## Sr$_9$YSn$_3$Ru$_2$O$_9$ in P$\bar{6}$2m
ML-HSE06 hybrid DFT results
predicted E$_g$: 0.0 eV

## Bi$_2$CoO$_4$ in I4cm
ML-HSE06 hybrid DFT results
predicted E$_g$: 2.2 eV

## Na$_2$Hg$_2$HfSe$_6$ in C2/m
ML-HSE06 hybrid DFT results
predicted E$_g$: 1.5 eV

## KRu4Ga2As2 in I4/mmm
ML-HSE06 hybrid DFT results
predicted E$_g$: 0.0 eV

## Fr3O(NO2) in I4cm
ML-HSE06 hybrid DFT results
predicted E$_g$: 1.3 eV

## Sr4Ga6O13 in I-43m
ML-HSE06 hybrid DFT results
predicted E$_g$: 4.3 eV

## Rb$_7$HPb$_2$Cl$_{10}$ in Pm$\bar{3}$m
ML-HSE06 hybrid DFT results
predicted E$_g$: 3.9 eV

## Ge$_{16}$In$_{16}$BiAs$_{31}$ in C2/m
ML-HSEsol results
predicted E$_g$: 0.2 eV

## Cs2TlRuCl6 in Fm-3m
ML-HSE06 hybrid DFT results
predicted E$_g$: 1.9 eV

## K4NaCuO3 in Immm
ML-HSE06 hybrid DFT results
predicted E$_g$: 2.8 eV

## Ti$_2$Cr$_{17}$In$_4$Cu$_7$S$_{40}$ in Cm
ML-HSE06 hybrid DFT results
predicted E$_g$: 0.8 eV

## RhTh$_3$Te$_2$ in P4/mmm
ML-HSE06 hybrid DFT results
predicted E$_g$: 0.0 eV

## AgBi$_{15}$O$_8$F$_{32}$ in I$\bar{4}$
ML-HSE06 hybrid DFT results
predicted E$_g$: 2.0 eV

## C$_5$H$_{15}$B$_{10}$IO$_2$ in P4$_2$/mcm
ML-DD-r2SCANH results
predicted E$_g$: 7.0 eV

## CuZn$_2$AlSe$_4$ in Cm
ML-HSE06 hybrid DFT results
predicted E$_g$: 1.7 eV

## HfTi2Te4 in Cm
ML-HSE06 hybrid DFT results
predicted E$_g$: 0.0 eV

## Hf10Zr5Mo3Pd2 in Amm2
ML-HSE06 hybrid DFT results
predicted E$_g$: 0.0 eV

## La$_5$IrSe$_4$ in I4/mmm
ML-HSE06 hybrid DFT results
predicted E$_g$: 0.0 eV

## Tb$_4$Ti$_3$AlAsO$_{16}$ in P$\bar{1}$
ML-DD-r2SCANH with spin-orbit coupling results
remark: 4f levels left out
predicted E$_g$: 5.2 eV

## Cs$_2$C$_9$ in P6/mmm
ML-HSE06 hybrid DFT results
predicted E$_g$: 0.0 eV

## Y$_3$ScGe$_2$Se$_2$ in Cmc2$_1$
ML-HSE06 hybrid DFT results
predicted E$_g$: 0.0 eV

## PdIr3O8 in Pmmm
ML-HSE06 hybrid DFT results
predicted E$_g$: 0.0 eV

## Pa$_3$Rh$_3$Sb$_4$ in R3m
ML-HSE06 hybrid DFT results
predicted E$_g$: 0.5 eV

## Ag$_2$CrO$_4$ in Fd$\bar{3}$m
ML-HSE06 hybrid DFT results
predicted E$_g$: 2.5 eV

## (C$_2$N$_2$)(Br$_2$) in R$\bar{3}$m
ML-HSE06+D3 results
predicted E$_g$: 5.0 eV

## Cu2Hg2O5 in Pna21
ML-HSE06 hybrid DFT results
predicted E$_g$: 1.8 eV

## Li$_{18}$(PO$_5$)(PO$_4$)$_5$ in P1
ML-HSE06 hybrid DFT results
predicted E$_g$: 7.1 eV

## Sr3LaSn3NbO12 in Amm2
ML-HSE06 hybrid DFT results
predicted E$_g$: 0.8 eV

## Ba$_3$PaTi$_2$O$_9$ in P$\bar{3}$m1
ML-HSE06 hybrid DFT results
predicted E$_g$: 0.0 eV

## AgIr$_2$ in Cm
ML-HSE06 hybrid DFT results
predicted E$_g$: 0.0 eV

## Ga$_3$Y$_5$O$_{12}$ in Ia$\bar{3}$d
an ML model of an optimally tuned hybrid results
predicted E$_g$: 5.9 eV

## Zn$_2$Co$_3$O$_8$ in P4$_3$32
ML-HSE06 hybrid DFT results
predicted E$_g$: 2.4 eV